Estimates, from a fitted model

Columns: ML-estimated shear modulus G [GPa]; ML-estimated bulk modulus [gigapascals]; ML-estimated room-temperature thermal conductivity [W/(m K)]; ML-estimated enthalpy of formation [eV/atom]; ML-estimated Debye temperature [kelvins]
YbCo: 28.0, 70, 16.1, -0.17, 200
Gd$_3$Zn$_4$Ge$_4$: 48.4, 77, 10.9, -0.61, 304
SiMo$_2$: 126, 245, 19.6, -0.37, 540
Mn2PtB2 [Cmmm]: 96, 188, 14.0, -0.37, 416
CrI: 11.6, 23.5, 1.75, -0.38, 151
YbRu: 39.4, 116, 31.2, -0.29, 210
Na$_6$Zn$_3$As$_4$: 18.9, 32.8, 2.02, -0.52, 273
Ca$_2$GeC: 35.8, 60, 6.7, -0.41, 368
Na$_2$NiF$_4$: 32.0, 59, 3.37, -2.7, 450
RbMnSbS$_3$: 11.1, 22.3, 0.98, -0.9, 188
LaGePt$_4$: 57, 171, 12.2, -0.8, 242
Rb$_2$Si$_6$RuPbO$_{16}$: 36.6, 69, 1.97, -2.7, 413
P$_2$GeFe$_5$: 75, 164, 3.94, -0.39, 443
MnAs$_2$CuO$_7$: 32.5, 64, 3.56, -1.5, 365
Al0.8Co6.32W0.748V0.132 [Pm-3m]: 95, 205, 19.3, -0.09, 452
SrGd$_2$Bi$_2$O$_7$ [I4/mmm, tetragonal]: 46.5, 89, 1.07, -2.6, 306
Nb$_2$P$_{0.68}$As$_{0.32}$C: 137, 225, 28.6, -0.8, 552
Tm2Ta2CuO9: 72, 151, 2.24, -3.2, 384
lithium trisulfide (Li$_2$S$_3$): 15.3, 26.3, 2.35, -0.9, 334
LaAl0.34Ni4.66: 59, 136, 22.3, -0.30, 369
In$_{0.94}$Al$_{0.06}$N: 61, 134, 35.2, -0.17, 399
ZrCoFe: 66, 150, 12.9, -0.33, 386
SrTm$_2$Se$_2$S$_2$: 32.9, 64, 1.86, -2.3, 255
Ga$_6$As: 33.3, 55, 17.0, -0.09, 268
Zr2LuO: 60, 121, 17.8, -1.6, 292
Mn3Ag11: 31.2, 91, 66, 0.02, 223
Ca$_{2.13}$Rh$_{1.87}$Se$_3$: 28.4, 68, 3.83, -1.3, 250
Mn2AlNi2: 57, 107, 25.0, -0.31, 389
Ta$_{0.95}$Cr$_{0.05}$C$_{0.98}$ [Fm-3m, cubic]: 213, 344, 36.6, -0.70, 583
rhodium(III) bromide (RhBr$_3$): 13.4, 23.5, 1.96, -0.59, 164
Ba$_{0.92}$Ni$_4$Sb$_{1.88}$Sn$_{10.12}$: 39.6, 81, 17.5, -0.32, 250
HfC$_{0.8703}$N$_{0.0967}$: 194, 246, 31.8, -1.2, 548